Surrogate-model predictions

With surrogate HSE06, we obtain for a complex of gallium on the zirconium site and a vanadium interstitial defect in monoclinic zirconia (P21/c) (remark: shallow levels aren't counted) a (2+/1+) CTL below the CBM of 2.57 eV.

With surrogate HSE06, we obtain for interstitially diffusing Ar, q = 0 in Cu2O (cuprite) a hopping barrier for long-range diffusion of 0.38 eV.

With ML-HSE06, we obtain for a complex of silicon on the oxygen site and a manganese interstitial in beta-Ga2O3 (remark: shallow levels aren't counted) a 0/-1 level relative to the VBM of 3.71 eV.

With ML-estimated HSE06, we obtain for the nearest-neighbour pair of one C atom in place of a host Si atom and the Be-on-Zr substitution in zircon, ZrSiO4 (remark: shallow levels aren't counted) a ε(-2/-4) referenced to the valence band edge of 6.28 eV.

Calculations on W on the Hf site next to W substituting for Hf in m-HfO2 with ML-predicted HSE06 yield a binding energy for E_F pinned at the host's own trapped hole's level of -0.59 eV.

Calculations on interstitial Fe next to interstitial Li in 4H-SiC with estimated HSE06 yield a binding energy (attraction positive) for Fe_i(0) + Li_i(-1) → Fe_i–Li_i(-1) of 0.81 eV.

With estimated HSE06, we obtain for the nearest-neighbour configuration of an extra Co atom between lattice sites and interstitial N in MgO (Fm-3m) (remark: shallow levels aren't counted) a depth of the +1/0 level below the CBM of 2.98 eV.

Calculations on vacancy-mediated Mg_Ge (V_Ge partner) in the -1 charge state in Ge (Fd-3m) (diamond-cubic) with surrogate r2SCAN yield an energy barrier for diffusion (excluding formation) of 1.01 eV.

With surrogate HSE06, we obtain for Li on Al's site next to Si on Al's site in α-Al2O3 a fixed-charge binding energy (q = +1) of 0.48 eV.

Calculations on the interstitial Pd atom [+2] in hexagonal La2O3 with ML-estimated HSE06 yield an energy barrier for diffusion (excluding formation) of 1.12 eV.

Calculations on a single Lu atom replacing Si directly beside H at an interstitial site in β-Si3N4 with estimated HSE06 (remark: shallow levels aren't counted) yield a transition level above valence band (0/-2) of 4.11 eV.

Calculations on a single Si atom replacing N and a single Ga vacancy side by side in wurtzite GaN with ML-estimated HSE06 (remark: shallow levels aren't counted) yield a +4/+3 ionization level above the VBM of 1.04 eV.